Estimated by a model fitted to DFT

{"compound": "InGaZnO4", "space_group": "P2/m", "system": "nearest-neighbour configuration of Al substituting for In and Sn substituting for In, an ordered alloy", "method": "ML-estimated HSE06", "binding energy of the neutral pair [eV]": -0.05}
{"compound": "zinc-blende AlAs", "space_group": "F-43m", "system": "S on As's site next to interstitial Na", "method": "surrogate HSE06", "pair binding energy (S_As(+1) + Na_i(+1) + 2 e⁻ → S_As–Na_i(0)) [eV]": 0.13}
{"compound": "monoclinic HfO2", "system": "P_Hf-V_O complex", "method": "estimated HSE06", "binding energy of the +3 complex [eV]": 0.63}
{"compound": "cubic Y2O3", "space_group": "Ia-3", "system": "Ca_Y-In_Y complex", "method": "surrogate HSE06", "remark": "shallow levels aren't counted", "thermodynamic -1/-2 level above the valence band [eV]": 5.51}
{"compound": "θ-Al2O3", "system": "extra C atom between lattice sites and the Ga_Al substitutional defect side by side", "method": "ML-HSE06", "association energy for Ga_Al(0) + C_i(-1) → Ga_Al–C_i(-1) [eV]": 0.16}
{"compound": "alpha-SnO", "space_group": "P4/nmm", "system": "F_O-C_i pair", "method": "ML-HSE06", "remark": "shallow levels aren't counted", "ε(+3/+1) referenced to the valence band edge [eV]": 0.18}
{"compound": "zircon-type HfSiO4", "system": "complex of P on the Si site and Sn replacing a Hf atom", "method": "surrogate HSE06", "remark": "shallow levels aren't counted", "thermodynamic charge transition level (-1/-3) from the valence band [eV]": 6.1}
{"compound": "quartz-type GeO2", "system": "vacancy on the Ge sublattice paired with an extra Cu atom between lattice sites at nearest-neighbour distance", "method": "estimated HSE06", "equilibrium binding energy at the conduction band's bottom [eV]": 3.1}
{"compound": "fluorite CeO2", "system": "nearest-neighbor pair of an extra, interstitial O atom and F replacing an O atom", "method": "ML-HSE06", "binding energy (positive if they attract) (F_O(+1) + O_i(+1) → F_O–O_i(+2)) [eV]": -0.1}
{"compound": "wurtzite GaN", "system": "scandium atom occupying a gallium site next to strontium replacing a gallium atom", "method": "estimated HSE06", "remark": "shallow levels aren't counted", "0/-1 level relative to the VBM [eV]": 0.68}
{"compound": "cubic diamond (C)", "system": "N_C substitutional defect with the Na_i defect as its nearest neighbour", "method": "surrogate HSE06", "remark": "shallow levels aren't counted", "+2/+1 thermodynamic level (from VBM) [eV]": 1.48}
{"compound": "Ge", "system": "substitutional Si on the Ge sublattice diffusing with a Ge vacancy carrying total charge +1, diamond-cubic", "method": "surrogate HSE06", "hopping barrier for long-range diffusion [eV]": 1.2}